Approximate values from a learned model for possibly hypothetical materials

Calculations on Sn3TeO6 (P3, no. 143) with ML-r2SCAN, over all directions yield an average electron effective mass of 0.82 mₑ.
With ML-r2SCAN and HSE06, we obtain for Sc(SeO4)(OH) (P21/c) an electronic dielectric constant of 2.97.